Surrogate-model predictions

Crystal & Space group & System & Method & Remark & Result \\
\hline
Ga1 In1 O4 Zn1 & P2/m & Co–F complex (Co$_{i}$–F$_{i}$), ordered alloy & surrogate hybrid DFT (HSE06) & - & binding energy of the complex (neutral pair from neutral constituents, > 0 is attractive) 2.79 eV \\
4H-SiC & P6$_3$mc & Al–Pt complex (AlC–PtC) & surrogate hybrid DFT (HSE06) & - & binding energy of the complex ((Al$_{C}$-Pt$_{C}$)$^{•}$ from Al$_{C}^{×}$ + Pt$_{C}^{•}$, > 0 is attractive) 1.24 eV \\
monoclinic HfO2 & P21/c & Hf on O's site next to I on O's site & surrogate hybrid DFT (HSE06) & shallow levels aren't counted & ε(8+/7+) − E$_v$ 0.17 eV \\
molybdenite (MoS$_2$) & P6$_3$/mmc & Sr–Ti complex (SrMo–TiMo) & surrogate hybrid DFT (HSE06) & - & binding energy of the complex ((Sr$_{Mo}$-Ti$_{Mo}$)′ from Sr$_{Mo}^{×}$ + Ti$_{Mo}$′, > 0 is attractive) 0.94 eV \\
β-Si$_3$N$_4$ & - & C$_{i}$ migration, +2 charge state & surrogate hybrid DFT (HSE06) & - & migration barrier 1.03 eV \\
CaF2 & Fm-3m & Y on Ca's site next to interstitial H & ML-hybrid DFT (HSE06) & shallow levels aren't counted & ε(2+/0) − E$_v$ 5.33 eV \\
alpha-quartz SiO2 & P3221 & Re on Si's site next to interstitial vanadium (V, which isn't a vacancy) & ML-predicted hybrid DFT (HSE06) & - & binding energy of the complex ((Re$_{Si}$-vanadium$_{i}$)$^{•}$ from Re$_{Si}^{×}$ + vanadium$_{i}^{•}$, > 0 is attractive) 1.35 eV \\
2H-WSe2 & P63/mmc & F on Se's site next to P on Se's site & ML-hybrid DFT (HSE06) & - & binding energy of the complex (Fermi level at the valence band maximum, > 0 is attractive) 0.46 eV \\
ordered Hf$_{0.5}$Zr$_{0.5}$O$_2$ & Pc & Mg–O complex (MgHf–OZr), ordered alloy & ML-predicted hybrid DFT (HSE06) & - & binding energy of the complex ((Mg$_{Hf}$-O$_{Zr}$)′′ from Mg$_{Hf}$′′ + O$_{Zr}^{×}$, > 0 is attractive) 0.58 eV \\
wurtzite AlN & P6$_3$mc & In–Li complex (InAl–LiAl) & estimated hybrid DFT (HSE06) & shallow levels aren't counted & ε(−/2−) − E$_v$ 1.84 eV \\
wurtzite GaN & P6$_3$mc & P–vacancy complex (PGa–VN) & ML-estimated hybrid DFT (HSE06) & shallow levels aren't counted & ε(2+/+) − E$_v$ 1.67 eV \\
zinc-blende ZnSe & F-43m & C–F complex (C$_{i}$–F$_{i}$) & surrogate hybrid DFT (HSE06) & shallow levels aren't counted & ε(+/0) − E$_v$ 1.07 eV \\